Surrogate-model predictions for possibly hypothetical materials (not calculations).

With ML-r2SCAN with spin–orbit coupling, we obtain for C14H18Br4O12Zn in Pm a valence spin splitting of 0.17 meV.
Calculations on Mg2BN2H in Pnma with ML-r2SCAN with spin–orbit coupling yield a valence spin splitting of 0.00 meV.
With ML-r2SCAN with spin–orbit coupling, we obtain for CaGa$_{2}$Te$_{4}$ in No. 82 a valence spin splitting of 27.01 meV.
With ML-r2SCAN with spin–orbit coupling, we obtain for Au$_{2}$Ba$_{4}$CaO$_{8}$ in No. 139 a valence spin splitting of 0.00 meV.
Calculations on Br$_{6}$NbRb in No. 15 with ML-r2SCAN with spin–orbit coupling yield a valence spin splitting of 0.00 meV.
Calculations on Cs$_{2}$Na$_{2}$O$_{4}$Pb in No. 12 with ML-r2SCAN with spin–orbit coupling yield a valence spin splitting of 0.00 meV.
With ML-r2SCAN with spin–orbit coupling, we obtain for CaGa$_{2}$O$_{7}$P$_{2}$ in No. 155 a valence spin splitting of 0.03 meV.
Calculations on C7H8ClN3O4 in Cc with ML-r2SCAN with spin–orbit coupling yield a valence spin splitting of 0.03 meV.
With ML-r2SCAN with spin–orbit coupling, we obtain for C12H26Br2N2S2 in P-1 a valence spin splitting of 0.00 meV.
Calculations on B$_{6}$H$_{24}$KNa$_{4}$Rb in No. 2 with ML-r2SCAN with spin–orbit coupling yield a valence spin splitting of 0.00 meV.
Calculations on Fr2Ac4ThCu4B2O16 in Ima2 with ML-r2SCAN with spin–orbit coupling yield a valence spin splitting of 2.16 meV.
With ML-r2SCAN with spin–orbit coupling, we obtain for RbCuCdS2 in Cmme a valence spin splitting of 0.00 meV.
With ML-r2SCAN with spin–orbit coupling, we obtain for C6H9BrF4O5 in C2/c a valence spin splitting of 0.00 meV.
With ML-r2SCAN with spin–orbit coupling, we obtain for Ca$_{2}$Na$_{3}$PaS$_{6}$ in No. 12 a valence spin splitting of 0.00 meV.
Calculations on Cs$_{6}$RbTaTe$_{10}$Th$_{2}$ in No. 4 with ML-r2SCAN with spin–orbit coupling yield a valence spin splitting of 0.95 meV.
Calculations on Na4GaIr3S8 in R-3m with ML-r2SCAN with spin–orbit coupling yield a valence spin splitting of 0.00 meV.